Surrogate-model predictions

ML-predicted r²SCAN+rVV10 run on hexagonal AgCoO2(0001) grown on orthorhombic ScAlO3(110) finished: work per unit area to separate the interface into two free surfaces = 1.5 J m-2
ML-predicted r²SCAN+rVV10 run on cubic MgAl2O4(111) grown on rhombohedral InF3(01-12) finished: work per unit area to separate the interface into two free surfaces = 1.6 J m-2
ML-predicted r²SCAN+rVV10 run on hcp Er(0001) grown on half-Heusler HoNiSb(110) (remark: this method failed a lab check: work of separation) finished: work per unit area to separate the interface into two free surfaces = 2.5 J m-2
ML-predicted r²SCAN+rVV10 run on cubic Laves phase YRh2(110) grown on γ-Sr2GeSe4(100) (remark: this method failed a lab check: work of separation) finished: work per unit area to separate the interface into two free surfaces = 1.7 J m-2
ML-predicted r²SCAN+rVV10 run on tetragonal VNi3(112) grown on rhombohedral MgCN2(01-12) (remark: this method failed a lab check: work of separation) finished: work per unit area to separate the interface into two free surfaces = 1.2 J m-2
ML-predicted r²SCAN+rVV10 run on rhombohedral NaHoS2(10-14) grown on trigonal Pr2O2S(01-11) finished: work per unit area to separate the interface into two free surfaces = 1.1 J m-2
ML-predicted r²SCAN+rVV10 run on C11b TaNi2(110) grown on trigonal SiTe2(0001) finished: work per unit area to separate the interface into two free surfaces = 2.5 J m-2
ML-predicted r²SCAN+rVV10 run on R-3m PdCoO2(01-12) on P-62m SrAs(10-10) (remark: this method failed a lab check: work of separation) finished: work per unit area to separate the interface into two free surfaces = 1.8 J m-2
ML-predicted r²SCAN+rVV10 run on rutile-type RuO2(101) grown on trigonal CaZn2As2(0001) (remark: this method failed a lab check: work of separation) finished: work per unit area to separate the interface into two free surfaces = 0.8 J m-2
ML-predicted r²SCAN+rVV10 run on tetragonal TiAlN2(001) [rock salt (100)] grown on full-Heusler Co2FeAl(100) finished: work per unit area to separate the interface into two free surfaces = 5.1 J m-2
ML-predicted r²SCAN+rVV10 run on rhombohedral MoB2(10-11) grown on tetragonal TiH2(112) finished: work per unit area to separate the interface into two free surfaces = 3.4 J m-2
ML-predicted r²SCAN+rVV10 run on Pmmn TaNi3(100) on Fd-3m LiGa(111) finished: work per unit area to separate the interface into two free surfaces = 2.2 J m-2